Neural-network predictions for known or invented materials:

At the ML-r²SCAN level, the magnesium aluminum silicide Mg14AlSi in P3, No. 143 shows a predicted bandgap of 0.00 eV. According to ML-r2SCAN+rVV10, a tetragonal Cu2CdGeTe4 (001)/cubic PbS (100) stack (remark: this method failed a lab check) has an ideal work of separation of 0.57 J m⁻². According to ML-HSE, B3Nb2Sb in Cmmm, No. 65 has a predicted bandgap of 0.00 eV. According to ML-PBE0, ordered Ba0.5Ca0.5S2 in P-1, No. 2 has an electronic dielectric constant of 4.65.